Estimates, from a fitted model

ML-estimated volume per atom [Å³]:
Ge0.12Sn3.88Pd = 23.4
Li4NdNbW2O12 = 11.21
LuSiPt = 17.53
Nd2SrNa2H2O6 = 13.34
K4Te4Sn = 40.7
C8H4N7S3 (C2/c) = 12.31
Eu2Sb2H = 27.0
K2B2O = 18.70